Rough figures, taken from calculations and perturbed at random

| formula | space group | system | theory | remark | result |
|---|---|---|---|---|---|
| iridium | - | vacancy-mediated Cr diffusion on the Ir sublattice | approximate r2SCAN | - | Em (3D) 2.56 eV |
| α-quartz germanium oxide | P3_121 | (V(Ge) + H(i)) complex | approximate HSE06 | v_Ge–H_i can rearrange into a lower defect; v_Ge can rearrange into a lower defect | E_bind for neutral defects (> 0 is attractive) 3.91 eV |
| monoclinic HfO2 | P21/c | Ca on Hf's site next to Y on Hf's site | approximate HSE06 | the host may rearrange around Ca_Hf–Y_Hf(0); the host may rearrange around Ca_Hf–Y_Hf(-1) | E(−/0) - E_VBM 1.05 eV |
| zinc-blende carborundum | - | B(C) center | approximate HSE06 | - | E_CBM - E(0/+) 1.75 eV |
| magnesium monoxide | - | (Ti(Mg) + H(i)) complex | approximate HSE06 | - | E_bind for Ti(Mg)^0 + H(i)^- ⇌ (Ti(Mg)-H(i))^- (> 0 is attractive) 0.66 eV |
| α-aluminium oxide | - | (La(Al) + V(Al)) complex | approximate HSE06 | La_Al–v_Al(0) can rearrange into a lower defect; the host may rearrange around La_Al–v_Al(0); La_Al–v_Al can rearrange into a lower defect | E(−/0) - E_VBM 1.52 eV |
| hafnon (hafnium(IV) silicate) | - | (B(Si) + V(O)) complex | approximate HSE06 | B_Si–v_O(-4) has rearranged away from the named sites; some electrons of B_Si–v_O(-4) may be the host's own; B_Si–v_O(-4) may not be converged; B_Si–v_O(-5) has rearranged away from the named sites; some electrons of B_Si–v_O(-5) may be the host's own; B_Si–v_O(-5) may not be converged | E(5−/4−) - E_VBM 7.24 eV |
| wurtzite AlN | P63mc | C on N's site next to Li on Al's site | approximate HSE06 | C_N–Li_Al can rearrange into a lower defect | E_bind for C(N)^- + Li(Al)^- ⇌ (C(N)-Li(Al))^2- (> 0 is attractive) 0.85 eV |
| indium gallium zinc oxide | P2/m | (Sn(In) + V(In)) complex, an ordered alloy | approximate HSE06 | the host may rearrange around Sn_In–v_In(+1); the host may rearrange around v_In(0) | E_bind for Sn(In)^+ + V(In)^0 ⇌ (Sn(In)-V(In))^+ (> 0 is attractive) 0.22 eV |
| diamond cubic Si | Fd-3m | Al on Si's site next to S on Si's site | approximate HSE06 | - | E(0/+) - E_VBM 0.55 eV |
| rutile tin(IV) oxide | - | (Zn(Sn) + Zn(Sn)) complex | approximate HSE06 | Zn_Sn–Zn_Sn(-4) may not be converged | E(4−/3−) - E_VBM 3.1 eV |
| diamond (carbon) | - | (Ge(C) + O(C)) complex | approximate HSE06 | - | E_CBM - E(0/+) 3.38 eV |
| silicon(IV) oxide | P3_221 | Br hopping between interstitial positions, α-quartz, q = -1 | approximate r2SCAN | The lowest form's or the saddle's largest moves, in the smaller cell and then in HSE06, add up to over 0.8 Å, so HSE06's value is less sure | migration barrier along [0 0 1] 0.08 eV |
| gallium monoarsenide | - | H hopping between interstitial positions, q = -1 | approximate r2SCAN | - | Em (3D) 0.98 eV |
| hexagonal lanthanum(III) oxide | - | (F(O) + O(i)) complex | approximate HSE06 | F_O–O_i(-1) has rearranged away from the named sites | E_bind for F(O)^+ + O(i)^2- ⇌ (F(O)-O(i))^- (> 0 is attractive) 1.26 eV |
| beta-Si3N4 | P63/m | Ge on Si's site next to a vacancy of Si | approximate HSE06 | Ge_Si–v_Si can rearrange into a lower defect; v_Si can rearrange into a lower defect | E_bind for EF = Ev + Eg/2 (> 0 is attractive) 0.22 eV |
| wurtzite GaN | P63mc | Ca on Ga's site next to Sc on Ga's site | approximate HSE06 | - | E(−/0) - E_VBM 0.22 eV |
| zinc monoselenide | - | Mn hopping between interstitial positions, q = +1, unpaired electrons: 4 | approximate HSE06 | - | Em (3D) 0.45 eV |
| yttrium aluminium garnet | Ia-3d | Sb hopping between interstitial positions, garnet, q = -1 | approximate r2SCAN | In r2SCAN a form with the displaced host atom further from the guest, or the host further rearranged, lies up to 0.4 eV below the lowest compact form; The lowest form's or the saddle's largest moves, in the smaller cell and then in HSE06, add up to over 0.8 Å, so HSE06's value is less sure | Em (3D) 0.18 eV |
| 2H-tungsten(IV) selenide | - | (N(Se) + N(Se)) complex | approximate HSE06 | - | E_bind for neutral defects (> 0 is attractive) -0.1 eV |
| tetragonal strontium titanium oxide | I4/mcm | (Mg(Ti) + V(O)) complex | approximate HSE06 | sensitive to the host's soft mode; the perfect host can distort, which the reference lacks | E_bind for EF = Ev + Eg/2 (> 0 is attractive) -0.1 eV |
| hafnium zirconate | Pc | (Al(Hf) + N(O)) complex, an ordered alloy | approximate HSE06 | Al_Hf–N_O(+4) has rearranged away from the named sites | E(3+/4+) - E_VBM 1.44 eV |
| β-Ga2O3 | C2/m | S on O's site next to Ti on Ga's site | approximate HSE06 | - | E(0/+) - E_VBM 3.02 eV |
| zinc-blende ZnS | F-43m | (V(Zn) + V(Zn)) complex | approximate HSE06 | v_Zn–v_Zn(0) can rearrange into a lower defect; v_Zn–v_Zn can rearrange into a lower defect | E_bind for V(Zn)^0 + V(Zn)^0 ⇌ (V(Zn)-V(Zn))^0 (> 0 is attractive) 1.15 eV |